Estimates, from a fitted model

For each compound: ML-estimated Debye characteristic temperature [K]; ML-estimated atomic volume [Å³]; ML-estimated room-temperature thermal conductivity [W/(cm K)]; ML-estimated highest Raman-active frequency [cm^-1]; ML-estimated modulus of compression [GPa]
F-43m ONi0.9V0.1Cu4 | 321, 11.39, 0.277, 460, 150
AlZnSe2 | 236, 23.7, 0.057, 420, 41.7
Cd4BaGa2Se8 | 192, 27.0, 0.0070, 260, 38.3
Ta1.03Te0.12Se1.88 | 194, 22.1, 0.0323, 280, 49.2
intermetallic Ni3Rh | 428, 11.71, 0.86, 270, 201
Cr2PSb | 401, 15.84, 0.068, 380, 106
BaBi2Te4 | 159, 35.8, 0.0078, 130, 32.7
DyTlS2 (dysprosium thallium sulfide) | 209, 25.8, 0.0130, 260, 48.9
intermetallic BaBi2 | 142, 36.5, 0.063, 110, 36.5
Zr6Sn2O | 254, 19.89, 0.073, 410, 119
Ir2NbSi2 | 297, 14.44, 0.156, 520, 241
LuCuSi2 (lutetium copper silicide) | 398, 16.37, 0.246, 390, 114
NbReB | 478, 12.39, 0.294, 570, 325
NaGaS2 | 265, 22.3, 0.0350, 390, 36.0
intermetallic SnW3 | 348, 16.46, 0.315, 230, 259
As0.3P0.7 | 272, 20.3, 0.137, 450, 29.3
Mn6OSi6 | 640, 11.87, 0.0479, 520, 168
intermetallic Pt0.74Pd0.26 | 250, 14.93, 0.61, 210, 262
YCr2Te (yttrium chromium telluride) | 276, 20.2, 0.0420, 250, 76
Ta7Pd6 | 288, 16.23, 0.279, 200, 213
intermetallic ScTiNb | 290, 19.90, 0.156, 250, 92
RbCoSe3 (rubidium cobalt selenide) | 165, 26.3, 0.0108, 290, 22.3
AlOSb (#194) | 304, 18.26, 0.199, 630, 56
YRe2NiGe (yttrium rhenium nickel germanide) (#63) | 295, 16.55, 0.101, 280, 178